{"compound": "Zr2RhIn", "space_group": "F-43m, no. 216", "method": "ML-PBEsol with spin–orbit coupling", "electrical resistivity at 300 K [micro-ohm cm]": 95}
{"compound": "La6Sn3Ge6Ir7", "space_group": "Im-3m, no. 229", "method": "ML-r2SCAN", "electrical resistivity at 300 K [micro-ohm cm]": 90}
{"compound": "Hf8GaSi2P", "space_group": "Cc, no. 9", "method": "ML-r2SCAN", "electrical resistivity at 300 K [micro-ohm cm]": 63}
{"compound": "Ti5In4", "space_group": "F-43m, no. 216", "method": "ML-PBEsol", "electrical resistivity at 300 K [micro-ohm cm]": 171}
{"compound": "GdPt5Sb", "space_group": "R-3", "method": "ML-r2SCAN", "electrical resistivity at 300 K [micro-ohm cm]": 34}
{"compound": "Ag3Ga", "space_group": "Imm2, no. 44", "method": "ML-PBEsol", "electrical resistivity at 300 K [micro-ohm cm]": 7}
{"compound": "La3Pd2Au", "space_group": "R-3c", "method": "ML-r2SCAN", "electrical resistivity at 300 K [micro-ohm cm]": 63}
{"compound": "Ga3Be", "space_group": "P63cm", "method": "ML-r2SCAN", "electrical resistivity at 300 K [micro-ohm cm]": 10}
{"compound": "Nd2Zn", "space_group": "I4/mcm, no. 140", "method": "ML-r2SCAN", "electrical resistivity at 300 K [micro-ohm cm]": 113}
{"compound": "BaCu9Pt4", "space_group": "I4/mcm, no. 140", "method": "ML-r2SCAN", "electrical resistivity at 300 K [micro-ohm cm]": 12}
{"compound": "V8BiN4", "space_group": "C2/m, no. 12", "method": "ML-r2SCAN", "electrical resistivity at 300 K [micro-ohm cm]": 108}
{"compound": "Sm2NiP2", "space_group": "P63/mmc", "method": "ML-r2SCAN", "electrical resistivity at 300 K [micro-ohm cm]": 49}
{"compound": "Cu4Se5S", "space_group": "Pmmn", "method": "ML-r2SCAN", "electrical resistivity at 300 K [micro-ohm cm]": 86}
{"compound": "Y2Cu2Zn", "space_group": "P4/mbm", "method": "ML-r2SCAN", "electrical resistivity at 300 K [micro-ohm cm]": 49}
{"compound": "SrGaSi", "space_group": "P-6m2", "method": "ML-r2SCAN", "electrical resistivity at 300 K [micro-ohm cm]": 72}
{"compound": "GeTiSb2", "space_group": "Amm2, no. 38", "method": "ML-r2SCAN", "electrical resistivity at 300 K [micro-ohm cm]": 40}
{"compound": "K7TlZn48N12", "space_group": "R-3m, no. 166", "method": "ML-PBEsol", "electrical resistivity at 300 K [micro-ohm cm]": 36}
{"compound": "MnMoAs3Pt4Au", "space_group": "Pbcm, no. 57", "method": "ML-r2SCAN", "electrical resistivity at 300 K [micro-ohm cm]": 46}
{"compound": "HfCuGe2", "space_group": "P4/nmm, no. 129", "method": "ML-PBEsol with spin–orbit coupling", "electrical resistivity at 300 K [micro-ohm cm]": 22}
{"compound": "Zr3Ti3In2N8", "space_group": "P3m1, no. 156", "method": "ML-r2SCAN", "electrical resistivity at 300 K [micro-ohm cm]": 63}
{"compound": "TiV8", "space_group": "P-3m1, no. 164", "method": "ML-r2SCAN", "electrical resistivity at 300 K [micro-ohm cm]": 75}
{"compound": "CsTe4MoRh2", "space_group": "C2/m, no. 12", "method": "ML-PBEsol", "electrical resistivity at 300 K [micro-ohm cm]": 191}
{"compound": "Ba3Sr8CaMg8", "space_group": "Pm, no. 6", "method": "ML-r2SCAN", "electrical resistivity at 300 K [micro-ohm cm]": 74}
{"compound": "Ti2Ni2Al", "space_group": "P42/mnm, no. 136", "method": "ML-r2SCAN", "electrical resistivity at 300 K [micro-ohm cm]": 50}